formula, space group, case, theory, remark, result
FeNbO₄ (ferric niobate), "P-42₁m, No. 113", -, ML-r2SCAN+U and HSE06, -, static dielectric constant 100
Pnnm InS(100) contacted by Pm-3m PrCd(100), -, -, ML-r2SCAN+rVV10 with HSE06 band edges, this method failed a lab check; 4f levels left out, electron barrier 0.2 eV
KRaYInF₉, "P2₁/c, No. 14", -, ML-DFT-r2SCAN, -, mean electron effective mass 0.7 m_e
K₃Ge(NO₃)F₆, "Pnna, No. 52", -, ML-DFT-r2SCAN, -, electronic permittivity 2.1
amorphous La65Nb27Co8 oxide, -, -, ML-r2SCAN+rVV10, a learned potential made the glass, density 5.9 g/cm³
ZnIn₂SnP₄ (zinc indium tin phosphide), "P-1, No. 2", (11-1) slab, ML-DFT-r2SCAN, -, ionization energy 5.4 eV
Li₃VSe₄ (lithium vanadium selenide), "P-43m, No. 215", -, ML-DFT-HSE06, -, estimated band gap 2.5 eV
In₃As₄Br₉, "R3m, No. 160", -, ML-DFT-HSE06, -, estimated band gap 1.7 eV